# ML estimates for materials that may not exist (not simulated directly)

Within ML-r2SCAN+rVV10, Fm-3m LiCl(100) on Pm-3m Rb3AuO(110), fit 2 (remark: this method failed a lab check) is found to have a work of separation of 0.25 J/m².
Pnma IrSi(101) on R-3c Ti2O3(01-12) was studied in ML-r2SCAN+rVV10 (remark: this method failed a lab check), where its work of separation equals 1.98 J/m².